YPt2Si2 (P4/nmm) was studied in ML-r²SCAN+rVV10, where its K_0 equals 173 GPa.
the crystalline LaIr/amorphous ZrO2 interface was studied in ML-r2SCAN (remark: a learned potential made the glass), where its ideal work of separation with unrelaxed surfaces equals 3.64 J m⁻².
Within ML-r2SCAN, a neutral V_La center in La2O2(SeO4) (C2/c) (under lanthanum-rich conditions) is found to have a defect formation enthalpy ΔH_f of 13.50 eV.
amorphous Si48N37O15 (mass density 2.615 g cm⁻³) was studied in ML-r²SCAN+rVV10 (remark: a learned potential made the glass), where its E equals 172 GPa.
the Pb3Pt/amorphous Al2O3 interface was studied in ML-r2SCAN (remark: a learned potential made the glass; this method failed a lab check), where its metal gate effective work function equals 4.06 eV.
amorphous 61ZnO-35SnO2-4HfO2 (mol%) was studied in ML-r²SCAN+rVV10 (remark: a learned potential made the glass), where its energy of formation ΔE_f equals -1.76 eV/atom.
Within ML-r²SCAN+rVV10, Ba3IrF2 (C2/m) is found to have an ω_p of 1.55 eV.
CaGaAs (Pnma) was studied in ML-HSE06, where its predicted VBM–CBM gap equals 0.00 eV.